Machine-learning estimates, not calculations

At the ML-predicted r2SCAN+rVV10 level, a Th2N2Te(101)/Ag2GeS3(110) junction shows a work of interfacial separation of 1.1 J/m^2.
At the ML-predicted r2SCAN+rVV10 level, a LuS(100)/HfB2(11-20) junction shows a work of interfacial separation of 2.58 J/m^2.
At the ML-predicted r2SCAN+rVV10 level, a PrHg(111)/TaIr3(100) junction shows a work of interfacial separation of 3.76 J/m^2.
According to ML-predicted r2SCAN+rVV10, Pm-3m HfRu(100) on Pm-3m BaSnO3(100) (remark: this method failed a lab check: work of separation) has a work of interfacial separation of 3.85 J/m^2.
According to ML-predicted r2SCAN+rVV10, Fm-3m BaF2(110) on P42/mnm MgH2(110) has a work of interfacial separation of 0.68 J/m^2.
At the ML-predicted r2SCAN+rVV10 level, a Re(0001)/CaF2(110) junction (remark: this method failed a lab check: work of separation) shows a work of interfacial separation of 0.54 J/m^2.
According to ML-predicted r2SCAN+rVV10, Im-3m Li(100) on P-3m1 Co2AlSi2(01-11) has a work of interfacial separation of 2.02 J/m^2.
At the ML-predicted r2SCAN+rVV10 level, a PrScO3(101)/Ca2ZnN2(001) junction shows a work of interfacial separation of 1.32 J/m^2.